Estimated by a model fitted to DFT

## Imm2 Cu2SnTe3(010) on Pm-3m SmRh(100)
estimated r2SCAN+rVV10 results
work of separation W_sep: 2.25 J m-2

## TiRu (110) (Pm-3m) covered by PtCoO2 (01-12) (R-3m)
estimated r2SCAN+rVV10 results
work of separation W_sep: 3.87 J m-2

## Ir2Si (001) (Pnma) covered by Ti2AlC (0001) (P63/mmc)
estimated r2SCAN+rVV10 results
work of separation W_sep: 5.37 J m-2

## Ge (111) (Fd-3m) covered by Cs2PtCl6 (110) (Fm-3m)
estimated r2SCAN+rVV10 results
work of separation W_sep: 0.48 J m-2

## P63/mmc Zr2N2S(0001) on R-3m NaRhO2(10-14)
estimated r2SCAN+rVV10 results
work of separation W_sep: 1.73 J m-2

## BaSe3 (100) (P-421m) covered by Cu (110) (Fm-3m)
estimated r2SCAN+rVV10 results
remark: this method failed a lab check: work of separation
work of separation W_sep: 2.02 J m-2

## P63/mmc Ta2GaC(0001) on Pm-3m TmTl(110)
estimated r2SCAN+rVV10 results
work of separation W_sep: 3.17 J m-2

## LaGaO3 (001) (Pnma) covered by CaTiO3 (100) (Pnma)
estimated r2SCAN+rVV10 results
work of separation W_sep: 2.81 J m-2

## Sr (001) on HfSi2 (111)
estimated r2SCAN+rVV10 results
remark: this method has passed no lab check, and failed one on pairs that react
work of separation W_sep: 1.8 J m-2

## Al (100) (Fm-3m) covered by CoSi (110) (P213)
estimated r2SCAN+rVV10 results
work of separation W_sep: 2.4 J m-2

## ScF3 (100) (Pm-3m) covered by Ba2ZrS4 (001) (I4/mmm)
estimated r2SCAN+rVV10 results
work of separation W_sep: 0.65 J m-2

## P6/mmm TaB2(10-11) on Im-3m Na(100)
estimated r2SCAN+rVV10 results
work of separation W_sep: 1.04 J m-2

## Bi2Ir2O7 (111) (Fd-3m) covered by TiAl (101) (P4/mmm)
estimated r2SCAN+rVV10 results
work of separation W_sep: 4.25 J m-2

## Li (110) on Y2Si2O7 (110)
estimated r2SCAN+rVV10 results
remark: this method failed a lab check: a work of adhesion's change between two substrates
work of separation W_sep: 1.21 J m-2

## P63/mmc Ti2GaC(0001) on Pa-3 PtP2(110)
estimated r2SCAN+rVV10 results
remark: this method failed a lab check: work of separation
work of separation W_sep: 4.31 J m-2

## SrSn2As2 (0001) (R-3m) covered by Ta2C (01-11) (P-3m1)
estimated r2SCAN+rVV10 results
work of separation W_sep: 1.32 J m-2

## Li (100) (Im-3m) covered by Co2MnAl (100) (Fm-3m)
estimated r2SCAN+rVV10 results
work of separation W_sep: 2.31 J m-2

## HfB2 (0001) (P6/mmm) covered by LaRh2 (110) (Fd-3m)
estimated r2SCAN+rVV10 results
work of separation W_sep: 4.93 J m-2

## BN (110) (F-43m) covered by Cu2GeS3 (010) (Cc)
estimated r2SCAN+rVV10 results
work of separation W_sep: 0.81 J m-2

## KN3 (100) (I4/mcm) covered by TiSb2 (101) (I4/mcm)
estimated r2SCAN+rVV10 results
remark: this method failed a lab check: work of separation
work of separation W_sep: 0.53 J m-2

## Pm-3m ZrRu(110) on P21/m ZrTe3(001)
estimated r2SCAN+rVV10 results
work of separation W_sep: 2.21 J m-2

## I4/mmm Ca4As2O(001) on Pnnm OsAs2(101)
estimated r2SCAN+rVV10 results
work of separation W_sep: 1.23 J m-2

## SrAgP (0001) (P63/mmc) covered by Cr3C (010) (Pnma)
estimated r2SCAN+rVV10 results
remark: this method failed a lab check: work of separation
work of separation W_sep: 3.09 J m-2

## CdS (11-20) (P63mc) covered by TiSi (001) (Pnma)
estimated r2SCAN+rVV10 results
remark: this method failed a lab check: work of separation
work of separation W_sep: 1.16 J m-2